Estimated by a model fitted to DFT

surrogate HSE gives Cu_{Zr}–Naᵢ in m-zirconia a binding energy (positive if they attract) (Cu_Zr(-3) + Na_i(+1) → Cu_Zr–Na_i(-2)) of 1.65 eV. surrogate HSE predicts that Niᵢ–Oᵢ in diamond cubic silicon [No. 227] has a binding energy (positive if they attract) (Fermi level at mid-gap) of 0.36 eV. ML-HSE gives Ga_{Si}–Sn_{Si} in 4H-silicon carbide a binding energy (positive if they attract) (between neutral defects) of 0 eV. surrogate HSE predicts that La_{Hf}–Lu_{Hf} in orthorhombic hafnium oxide [No. 29] (remark: shallow levels aren't counted) has a transition level above valence band (+2/+1) of 0.42 eV. ML-predicted HSE predicts that Ga_{Y}–Zr_{Y} in cubic yttrium oxide [No. 206] has a binding energy (positive if they attract) (between neutral defects) of 0.48 eV. ML-estimated HSE predicts that F_{N}–Sn_{Ga} in hexagonal gallium nitride (remark: shallow levels aren't counted) has a transition level above valence band (+3/+1) of 1.44 eV. ML-estimated HSE predicts that Ta_{Ti}–Naᵢ in anatase (titanium dioxide) has a binding energy (positive if they attract) (Ta_Ti(+1) + Na_i(+1) → Ta_Ti–Na_i(+2)) of -0.14 eV. ML-estimated HSE gives W on Al's site next to interstitial Cr in wurtzite AlN [P63mc] a binding energy (positive if they attract) (W_Al(+2) + Cr_i(+1) → W_Al–Cr_i(+3)) of -0.47 eV. ML-HSE gives B_{C}–v_{C} in cubic carbon [No. 227] a binding energy (positive if they attract) (B_C(-1) + v_C(-1) → B_C–v_C(-2)) of 1.28 eV. ML-HSE predicts that a complex of a Br dopant on an As site and a vanadium interstitial in cubic aluminum arsenide (remark: shallow levels aren't counted) has a transition level above valence band (0/-1) of 2.08 eV. estimated r²SCAN gives v_{Ge}-mediated In_{Ge} diffusion in rutile germanium dioxide [No. 136] (charge state -5) a migration barrier of 2.51 eV. surrogate HSE predicts that Ca on In's site next to Ge on In's site in bixbyite In2O3 [Ia-3] has a binding energy (positive if they attract) (Fermi level at the conduction band's bottom) of 0.55 eV. estimated HSE predicts that v_{F}-mediated I_{F} diffusion in fluorite-type calcium fluoride [No. 225] (charge state +1) has a migration barrier of 2.03 eV. estimated HSE predicts that Ag_{La}–F_{O} in hexagonal lanthanum oxide [No. 164] (remark: shallow levels aren't counted) has a transition level above valence band (-1/-3) of 5.08 eV. surrogate r²SCAN gives Cu migration by the vacancy mechanism in Ga2O3 [C2/m] (β-phase, on Ga's site, paired with a vacancy of Ga, charge -4) a migration barrier of 1.83 eV. ML-predicted HSE predicts that a complex of a N interstitial and a vanadium interstitial in zinc blende gallium arsenide has a binding energy (positive if they attract) (N_i(0) + vanadium_i(+1) → N_i–vanadium_i(+1)) of 1.38 eV. ML-estimated HSE gives Ta_{Zn}–Nᵢ in wurtzite zinc oxide a binding energy (positive if they attract) (Ta_Zn(+2) + N_i(0) → Ta_Zn–N_i(+2)) of 2.07 eV. estimated HSE predicts that Ag on B's site next to F on N's site in BN [F-43m] has a binding energy (positive if they attract) (between neutral defects) of 8.25 eV. ML-HSE gives Ga on Al's site next to N on O's site in alpha-Al2O3 [R-3c] (remark: shallow levels aren't counted) a transition level above valence band (0/-1) of 2.84 eV. surrogate HSE predicts that B_{Zr}–Be_{Zr} in monoclinic HZO [No. 7] (ordered alloy) (remark: shallow levels aren't counted) has a transition level below conduction band (+2/+1) of 4.88 eV. ML-estimated HSE predicts that As on Ge's site next to interstitial K in zinc-blende SiGe [F-43m] (an ordered alloy) has a binding energy (positive if they attract) (Fermi level at the valence band's top) of -0.31 eV. estimated HSE gives As_{Si}–B_{Si} in β-silicon nitride [No. 176] a binding energy (positive if they attract) (between neutral defects) of 4 eV. surrogate HSE gives Ta hopping between interstitial positions in zinc blende ZnSe [No. 216] (charge state +3) a migration barrier of 1.39 eV. surrogate r²SCAN gives Ti migration by the interstitial mechanism in WSe2 [P63/mmc] (bulk 2H, charge +2) a migration barrier of 1.53 eV.